ML-r²SCAN gives BaYMnSe₄ [P-1] a r2SCAN band gap before spin-orbit correction of 0.64 eV.
ML-r²SCAN gives CsCaIrBr₆ [P312] a r2SCAN band gap before spin-orbit correction of 2.29 eV.
ML-r²SCAN gives Pa₂In₃Bi₁₅S₃₅ [Fdd2] a r2SCAN band gap before spin-orbit correction of 0.65 eV.
ML-r²SCAN gives PbSbO2I [P-1] a r2SCAN band gap before spin-orbit correction of 2.40 eV.
ML-r²SCAN predicts that NH4La(SO4)2 [P-1] has a r2SCAN band gap before spin-orbit correction of 5.48 eV.
ML-r²SCAN gives Ti₃Si₄Ge₂S₁₈ [I4mm] a r2SCAN band gap before spin-orbit correction of 1.15 eV.
ML-r²SCAN gives Be₂Zn₂SiGe₂O₁₀ [C2] a r2SCAN band gap before spin-orbit correction of 3.82 eV.
ML-r²SCAN predicts that RaSr₃C₂N₄F₄ [P1] has a r2SCAN band gap before spin-orbit correction of 3.94 eV.
ML-r²SCAN predicts that Y₂Re₂O₅S₂ [I4/mmm] has a r2SCAN band gap before spin-orbit correction of 0.77 eV.
ML-r²SCAN gives Ca3(CuO3)S [P63/mmc] a r2SCAN band gap before spin-orbit correction of 0.77 eV.
ML-r²SCAN gives Th₂TeSe₃Cl₄ [P-1] a r2SCAN band gap before spin-orbit correction of 1.33 eV.
ML-r²SCAN predicts that Si₂TeSe₆ [C2/m] has a r2SCAN band gap before spin-orbit correction of 0.93 eV.